Estimates, from a fitted model

For each compound: ML-estimated Young's modulus [GPa]; ML-estimated thermal conductivity [W/(cm K)]; ML-estimated volume per atom [Å^3]
Sn$_3$Hf$_2$C$_2$N$_3$ = 130 0.141 15.7
Se$_2$Mn$_3$Cu$_9$P$_7$ = 110 0.0474 14.7
Pr2NbS = 78 0.084 25
Ti$_{0.54}$Ta$_{0.304}$Zr$_{0.076}$V$_{0.08}$C = 480 0.187 10.7
NaS$_4$ = 19 0.0140 24
PtNbTaZrVN$_5$ (Fm-3m) = 310 0.061 11.0
CoRhSb = 160 0.138 15.1
Ba4SbPO = 54 0.0076 33
CuZnSbSe$_3$ = 53 0.0114 24
Ta$_{1.46}$Mn$_{1.54}$ = 290 0.413 14.2
Ta$_{0.4}$Fe$_{0.6}$ = 270 0.077 13.5
MnS$_4$Tl = 42 0.0132 23
HfSiSe$_4$ (I4$_1$/amd) = 71 0.0177 24
ordered Ti$_{0.5}$Hf$_{0.5}$Nb$_{0.5}$Ta$_{0.5}$C$_2$ = 490 0.248 11.2
CrBr$_3$O$_9$ = 30 0.0177 15.6
Pd$_3$Pt$_2$ = 160 0.64 14.8
TbRh2CP = 200 0.105 14.3
CrGa$_2$ = 120 0.121 14.8
CdSePd$_2$Sb$_2$ = 80 0.072 21
In$_5$Rh$_4$Pd = 130 0.364 16.5
TbHfTaNbAuC5 = 260 0.132 12.8
Li$_2$In$_3$Ge$_2$H$_9$C$_3$ = 33 0.0222 13.2
Mn$_2$B$_2$Pt = 240 0.150 10.3
Mn0.03V0.97Si = 270 0.135 13.2